Estimated by a model fitted to DFT

compound, theory, remark, result
Cmc21 SrBi2Ta2O9(100) on P-43m Cu3NbSe4(100), ML-estimated r²SCAN+rVV10, -, work of interfacial separation 0.6 J/m²
rhombohedral Ni3Se2(10-11)/hexagonal WC(11-20) stack, ML-estimated r²SCAN+rVV10, -, work of interfacial separation 2.5 J/m²
MAX-phase Ti2AlN(0001)/monoclinic Ta6S(100) stack, ML-estimated r²SCAN+rVV10, -, work of interfacial separation 4.1 J/m²
Ca(111) on ZrSi(111) (FeB structure), ML-estimated r²SCAN+rVV10, "this method has passed no lab check, and failed one on pairs that react", work of separation (WoS) 1.8 J/m²
I41/amd Mo2N(101) on F-43m NbRuSb(100), ML-estimated r²SCAN+rVV10, this method failed a lab check: work of separation, work of interfacial separation 4.1 J/m²
Al(111) coating on WC-ended ζ-Fe2N-structured W2C(110), ML-estimated r²SCAN+rVV10, "this method has passed no lab check, and failed one on pairs that react", work of separation (WoS) 3.4 J/m²
anti-ThCr2Si2-type La2BiO2(101)/hexagonal MgTe(11-20) stack, ML-estimated r²SCAN+rVV10, this method failed a lab check: work of separation, work of interfacial separation 0.7 J/m²
bcc Nb(111)/cubic TaIr3(111) stack, ML-estimated r²SCAN+rVV10, -, work of interfacial separation 4.5 J/m²
P4/nmm NdOBr(001) on Pnnm FeSe2(101), ML-estimated r²SCAN+rVV10, -, work of interfacial separation 0.5 J/m²
tetragonal CoSn2(110)/delafossite PtCoO2(01-12) stack, ML-estimated r²SCAN+rVV10, -, work of interfacial separation 1.9 J/m²
P-6m2 ZrTe(11-20) on P-3m1 BaMg2P2(0001), ML-estimated r²SCAN+rVV10, this method failed a lab check: work of separation, work of interfacial separation 1.1 J/m²
I4/mmm K2MgH4(001) on I-42d MgGeP2(110), ML-estimated r²SCAN+rVV10, -, work of interfacial separation 0.5 J/m²